{"compound": "Ba2AuZrS5", "space_group": "Cmc21", "method": "ML-r2SCAN+rVV10", "shear modulus [GPa]": 22.0}
{"compound": "RbPrF4", "space_group": "No. 62", "method": "ML-r²SCAN", "shear modulus [GPa]": 29.4}
{"compound": "Lu2Hf4In3N3", "space_group": "Cmcm", "method": "ML-r²SCAN", "shear modulus [GPa]": 83}
{"compound": "C15 EuRh2", "method": "ML-r²SCAN", "shear modulus [GPa]": 48.5}
{"compound": "SnP2", "space_group": "Pa-3", "method": "ML-r²SCAN", "shear modulus [GPa]": 42.6}
{"compound": "Y11TaF36", "space_group": "No. 5", "method": "ML-r²SCAN", "shear modulus [GPa]": 51}
{"compound": "CuHf2O5", "space_group": "No. 15", "method": "ML-r²SCAN", "shear modulus [GPa]": 68}
{"compound": "Ni2PdTiO6", "space_group": "R3", "method": "ML-r2SCAN+U", "shear modulus [GPa]": 92}
{"compound": "In15RhSe16S8", "space_group": "No. 8", "method": "ML-r2SCAN+rVV10", "shear modulus [GPa]": 9.1}
{"compound": "Zn23N16", "space_group": "No. 1", "method": "ML-r²SCAN", "shear modulus [GPa]": 56}
{"compound": "Ti2Ta3Rh", "space_group": "No. 12", "method": "ML-r²SCAN", "shear modulus [GPa]": 68}
{"compound": "ScFeSb", "space_group": "R3m", "method": "ML-r²SCAN", "shear modulus [GPa]": 48.6}
{"compound": "KPb4(AsO4)3", "space_group": "P63", "method": "ML-r2SCAN+rVV10", "shear modulus [GPa]": 23.1}
{"compound": "Mg6NbAs2N9", "space_group": "C2/m", "method": "ML-r2SCAN+rVV10", "shear modulus [GPa]": 134}
{"compound": "Cu4ZrSe4", "space_group": "No. 121", "method": "ML-r²SCAN", "shear modulus [GPa]": 30.2}
{"compound": "Mg8Cd2TeS9", "space_group": "P3m1", "method": "ML-r²SCAN", "shear modulus [GPa]": 21.2}